Surrogate-model predictions

Q: What does ML-estimated r2SCAN+rVV10 give for KAlF4 (001) grown on Ba3GeO (010)?
A: The work of separation (WoS) is 0.37 J m-2.

Q: What does ML-estimated r2SCAN+rVV10 give for K2Te (111) grown on PtF4 (100)?
A: The work of separation (WoS) is 1.93 J m-2.

Q: What does ML-estimated r2SCAN+rVV10 give for MnSb (10-10) grown on Ti8Se3 (20-1)?
A: The work of separation (WoS) is 2.84 J m-2.

Task: estimate the ML-estimated r2SCAN+rVV10 result for Pm-3m CoGa(110) on P63mc CdS(11-20) (remark: this method failed a lab check: work of separation).
Answer: work of separation (WoS) 0.92 J m-2

Task: estimate the ML-estimated r2SCAN+rVV10 result for P-62m SrAs(10-10) on Fm-3m CaS(100).
Answer: work of separation (WoS) 0.75 J m-2

Q: What does ML-estimated r2SCAN+rVV10 give for RuO2 (100) grown on ThN (100)?
A: The work of separation (WoS) is 4.04 J m-2.

Q: What does ML-estimated r2SCAN+rVV10 give for Pmmn Cu3Ge(001) on Pm-3m TiRu(110)?
A: The work of separation (WoS) is 3.55 J m-2.

Task: estimate the ML-estimated r2SCAN+rVV10 result for RuAl (110) grown on Nb2C (100).
Answer: work of separation (WoS) 3.65 J m-2

Task: estimate the ML-estimated r2SCAN+rVV10 result for P-3m1 Sc2C(01-11) on Cmcm FeAl6(001).
Answer: work of separation (WoS) 2.48 J m-2

Task: estimate the ML-estimated r2SCAN+rVV10 result for Pt (100) grown on TiS3 (001) (remark: this method failed a lab check: work of separation).
Answer: work of separation (WoS) 1.54 J m-2

Q: What does ML-estimated r2SCAN+rVV10 give for NiAl (110) grown on RbGeI3 (100) (remark: this method failed a lab check: work of separation)?
A: The work of separation (WoS) is 0.51 J m-2.

Task: estimate the ML-estimated r2SCAN+rVV10 result for P63/mcm Nb5N6(0001) on C2/m Nb2Se(100).
Answer: work of separation (WoS) 1.75 J m-2

Task: estimate the ML-estimated r2SCAN+rVV10 result for RhSi (111) grown on Nb4O5 (201).
Answer: work of separation (WoS) 2.41 J m-2

Q: What does ML-estimated r2SCAN+rVV10 give for orthorhombic perovskite-structured NaTaO3 (120) covered by Pd (111) (remark: this method failed a lab check: a work of adhesion's change between two substrates)?
A: The interfacial cleavage energy is 0.83 J m-2.

Task: estimate the ML-estimated r2SCAN+rVV10 result for MnO (100) grown on BaTe (100).
Answer: work of separation (WoS) 0.62 J m-2

Task: estimate the ML-estimated r2SCAN+rVV10 result for cubic CuI (110) grown on AgLaOS (001).
Answer: work of separation (WoS) 0.72 J m-2

Task: estimate the ML-estimated r2SCAN+rVV10 result for AlP (110) grown on AlF3 (10-14).
Answer: work of separation (WoS) 1.16 J m-2

Q: What does ML-estimated r2SCAN+rVV10 give for HfB2 (0001) grown on Ta5B6 (010)?
A: The work of separation (WoS) is 6.25 J m-2.

Task: estimate the ML-estimated r2SCAN+rVV10 result for rock salt-structured NbC (001) covered by Pt3Sn (111) (remark: this method has passed no lab check, and failed one on pairs that react).
Answer: interfacial cleavage energy 2.22 J m-2

Q: What does ML-estimated r2SCAN+rVV10 give for MoB2 (01-12) grown on PtGe (001)?
A: The work of separation (WoS) is 2.64 J m-2.

Task: estimate the ML-estimated r2SCAN+rVV10 result for TaMoN (001) grown on Cr3Si (110).
Answer: work of separation (WoS) 3.34 J m-2

Task: estimate the ML-estimated r2SCAN+rVV10 result for F-43m LiAlSi(110) on F-43m ZnSe(100).
Answer: work of separation (WoS) 0.92 J m-2

Task: estimate the ML-estimated r2SCAN+rVV10 result for NiSb (10-10) grown on NaN3 (01-12) (remark: this method failed a lab check: work of separation).
Answer: work of separation (WoS) 0.24 J m-2

Q: What does ML-estimated r2SCAN+rVV10 give for Sn(100) on YF3(111) (β-YF3 structure) (remark: this method failed a lab check: a work of adhesion's change between two substrates)?
A: The interfacial cleavage energy is 0.34 J m-2.

Task: estimate the ML-estimated r2SCAN+rVV10 result for Pb (111) grown on Fe3Al (111).
Answer: work of separation (WoS) 2.17 J m-2

Q: What does ML-estimated r2SCAN+rVV10 give for P63/mmc Ru(0001) on C2/m Y2Si2O7(110) (remark: this method failed a lab check: work of separation)?
A: The work of separation (WoS) is 1.04 J m-2.

Task: estimate the ML-estimated r2SCAN+rVV10 result for CdBr2 (0001) [4H polytype] grown on BAs (111)A.
Answer: work of separation (WoS) 0.27 J m-2

Task: estimate the ML-estimated r2SCAN+rVV10 result for Ni3S2 (01-12) grown on SrRuO3 (010).
Answer: work of separation (WoS) 2.57 J m-2

Q: What does ML-estimated r2SCAN+rVV10 give for P63/mmc MgMoN2(10-12) on Fd-3m MgAl2O4(100)?
A: The work of separation (WoS) is 1.93 J m-2.

Q: What does ML-estimated r2SCAN+rVV10 give for Th (100) grown on NbB (010)?
A: The work of separation (WoS) is 3.4 J m-2.

Task: estimate the ML-estimated r2SCAN+rVV10 result for Fd-3m MgCu2(100) on P63/mmc Ti(10-10).
Answer: work of separation (WoS) 3.38 J m-2

Q: What does ML-estimated r2SCAN+rVV10 give for FeAl3Si2 (001) grown on V2AlC (0001)?
A: The work of separation (WoS) is 4.13 J m-2.